{"formula": "strontium palladium copper germanide Sr3PdCu3Ge2", "sg": "P-62m, No. 189", "xc": "ML-DFT (r2SCAN)", "bulk modulus [GPa]": 56}
{"formula": "C6H20CuN4O6", "sg": "P-1, No. 2", "xc": "ML-r2SCAN+rVV10", "bulk modulus [GPa]": 19.8}